Machine-learning estimates, not calculations

crystal	method	remark	result
TaMoN(001) deposited on Ba2Nb5O9(001)	ML-r2SCAN+rVV10	-	work of separation per unit area 2.1 J m⁻²
CrB4(100) deposited on InGaN2(100) [wurtzite (11-20)]	ML-r2SCAN+rVV10	this method failed a lab check: work of separation	work of separation per unit area 3.05 J m⁻²
Nb3B4(001) deposited on Cu3Ge(100)	ML-r2SCAN+rVV10	-	work of separation per unit area 3.55 J m⁻²
Cd(0001) bonded to polar orthorhombic hafnia-type HfO2(100)	ML-r2SCAN+rVV10	this method failed a lab check: a work of adhesion's change between two substrates	interface separation energy 0.55 J m⁻²
Sn(100) deposited on La2BiO2(103)	ML-r2SCAN+rVV10	-	work of separation per unit area 0.91 J m⁻²
Zr5Si3(10-10) deposited on Fe(110)	ML-r2SCAN+rVV10	-	work of separation per unit area 4.26 J m⁻²
Pt2Si(112) deposited on CuTe(001)	ML-r2SCAN+rVV10	-	work of separation per unit area 0.94 J m⁻²
C2/m CoGe(100) on Pnma SrH2(100)	ML-r2SCAN+rVV10	this method failed a lab check: work of separation	work of separation per unit area 1.43 J m⁻²
LaZn(110) deposited on Sr4P2O(001)	ML-r2SCAN+rVV10	this method failed a lab check: work of separation	work of separation per unit area 0.98 J m⁻²
P63/mmc Tl(0001) on P6/mmm MgB2(10-11)	ML-r2SCAN+rVV10	-	work of separation per unit area 1.11 J m⁻²
R-3m NaInS2(10-14) on P-4m2 InGaP2(112) [zincblende (110)]	ML-r2SCAN+rVV10	-	work of separation per unit area 0.61 J m⁻²
rhombohedral Al2O3(0001) deposited on CdTe(111)B	ML-r2SCAN+rVV10	-	work of separation per unit area 0.94 J m⁻²
Fe(100) deposited on RuTe2(100)	ML-r2SCAN+rVV10	this method failed a lab check: work of separation	work of separation per unit area 1.98 J m⁻²
I4/mcm Ba3SiO5(001) on Fm-3m SrO(100)	ML-r2SCAN+rVV10	-	work of separation per unit area 0.66 J m⁻²
TaSe3(001) deposited on ZnTe(110)	ML-r2SCAN+rVV10	this method failed a lab check: work of separation	work of separation per unit area 0.27 J m⁻²
CdZnTe2(112) [zincblende (110)] deposited on AgGaSe2(101)	ML-r2SCAN+rVV10	-	work of separation per unit area 0.51 J m⁻²
P6/mmm NbAu2(10-10) on Pm-3m HfIr3(100)	ML-r2SCAN+rVV10	-	work of separation per unit area 6.47 J m⁻²
Ru2B3(10-10) deposited on Ag(110)	ML-r2SCAN+rVV10	-	work of separation per unit area 2.7 J m⁻²
P6/mmm NbAu2(10-10) on P4/nmm BiOCl(001)	ML-r2SCAN+rVV10	this method failed a lab check: work of separation	work of separation per unit area 1.46 J m⁻²
P63/mmc Be(0001) on P6322 BaAl2O4(0001)	ML-r2SCAN+rVV10	this method failed a lab check: work of separation	work of separation per unit area 1.19 J m⁻²
Hf(0001) bonded to diamond-type C(111)	ML-r2SCAN+rVV10	this method failed its lab check	interface separation energy 3.1 J m⁻²
Fm-3m PtIn2(111) on P63/mcm Ta5N6(0001)	ML-r2SCAN+rVV10	-	work of separation per unit area 2.24 J m⁻²
Pt(001) bonded to CoSi2(111)	ML-r2SCAN+rVV10	this method has passed no lab check, and failed one on pairs that react	interface separation energy 4.58 J m⁻²
Nb2GaC(0001) deposited on NiGe(001)	ML-r2SCAN+rVV10	-	work of separation per unit area 3.68 J m⁻²
Pm-3m NbO(100) on P21/m MoTe2(001)	ML-r2SCAN+rVV10	-	work of separation per unit area 1.68 J m⁻²
PdGa(100) deposited on TaB2(10-12)	ML-r2SCAN+rVV10	-	work of separation per unit area 2.86 J m⁻²
ZnSe(110) deposited on Sr3GeO(100)	ML-r2SCAN+rVV10	-	work of separation per unit area 1.38 J m⁻²
Ir(111) bonded to TiC(110)	ML-r2SCAN+rVV10	this method has passed no lab check, and failed one on pairs that react	interface separation energy 5.09 J m⁻²
ScSe(100) deposited on KYS2(10-11)	ML-r2SCAN+rVV10	this method failed a lab check: work of separation	work of separation per unit area 0.41 J m⁻²
TbMg(110) deposited on Nb3Ge(100)	ML-r2SCAN+rVV10	-	work of separation per unit area 2.76 J m⁻²
AlP(100) deposited on Cu2CdSiTe4(001)	ML-r2SCAN+rVV10	-	work of separation per unit area 0.8 J m⁻²
YBO3(100) deposited on Sc4C3(110)	ML-r2SCAN+rVV10	-	work of separation per unit area 2.18 J m⁻²